Task: estimate the ML-r2SCAN+rVV10 with HSE06 band edges result for Gd substituting for Zn in Se2 Te1 Zn3 in Cc, monoclinic (growth conditions giving the lowest defect formation energy) (remark: further charges may be stable).
Answer: midgap formation energy 1.26 eV

Task: estimate the ML-r²SCAN result for amorphous Si89K5Ti6 oxide (remark: a learned potential made the glass).
Answer: static dielectric constant 4.35

Q: What does ML-r2SCAN+rVV10 give for Mo1 O8 Sn1 W1(103) in P-4n2, tetragonal?
A: The ionisation energy is 8.12 eV.

Task: estimate the ML-r²SCAN result for ordered Cs0.5K0.5AlSi in P4mm, tetragonal.
Answer: bulk elastic modulus 21.2 GPa

Task: estimate the ML-DD-RSH-CAM result for B2 Be1 O4 in Fd-3m, cubic.
Answer: predicted band-gap energy 10.98 eV

Q: What does ML-r2SCAN+rVV10 with HSE06 band edges give for P63/mmc NiSb(0001) on Pnma SrHfO3(001) (remark: this method failed a lab check)?
A: The Schottky barrier to the conduction band is 1.93 eV.

Task: estimate the ML-r²SCAN result for Ba30 In6 Sr5 Zn4 in P2/m, monoclinic.
Answer: formation energy from the elements -0.19 eV per atom

Task: estimate the ML-r2SCAN with HSE06's shift result for non-crystalline Ba0.86Si0.14Ox (remark: a learned potential made the glass; this method failed a lab check).
Answer: predicted E_Tauc 3.88 eV